Learned estimates of DFT results for materials that may not exist (not calculations):

ML-DFT (r2SCAN) run on monoclinic Sc2AgSnPt3 (Cm) finished: D_calc = 12 g/cm^3
ML-r²SCAN+U run on Ru2O2(SO4) (P21/c) finished: D_calc = 5.3 g/cm^3
ML-DFT (r2SCAN) run on C15 HoPt2 finished: D_calc = 17 g/cm^3
ML-DFT (r2SCAN) run on rhombohedral KTi15Cu4Se11 (R-3m) finished: D_calc = 5.3 g/cm^3
ML-DFT (r2SCAN) run on cubic Ga4Pd3In (Im-3m) finished: D_calc = 9.0 g/cm^3
ML-DFT (r2SCAN) run on monoclinic Cu6SiIrPt8 (C2/m) finished: D_calc = 16 g/cm^3
ML-DFT (r2SCAN) run on orthorhombic Ir2CrSi (Cmcm) finished: D_calc = 14 g/cm^3
ML-DFT (r2SCAN) run on La4SiTe3 (Cmmm) finished: D_calc = 6.0 g/cm^3
ML-HSEsol run on monoclinic Mg2PoTe (P2/m) finished: D_calc = 5.2 g/cm^3
ML-r²SCAN+rVV10 run on monoclinic Cs2HgSnTe4 (C2/c) finished: D_calc = 5.4 g/cm^3
ML-DFT (r2SCAN) run on orthorhombic In3Ni5 (Cmmm) finished: D_calc = 10 g/cm^3
ML-r²SCAN+U run on monoclinic Fr2SrFeCl5F (Cm) finished: D_calc = 4.4 g/cm^3